Rough figures, taken from calculations and perturbed at random

According to approximate HSE06, Sn at a Hf site next to a V_Hf vacancy in monoclinic HfO2 (P21/c) (remark: Sn_Hf–v_Hf(-4) may not be converged; some electrons of Sn_Hf–v_Hf(-6) may be the host's own; Sn_Hf–v_Hf(-6) may not be converged; Sn_Hf–v_Hf can rearrange into a lower defect; the host may rearrange around Sn_Hf–v_Hf(-6)) has a -4/-6 level, VBM-referenced of 4.94 eV. According to approximate HSE06, interstitial H with the Ga vacancy as its nearest neighbour in alpha-GaN has a transition level for +1/0 relative to the VBM of 0.73 eV.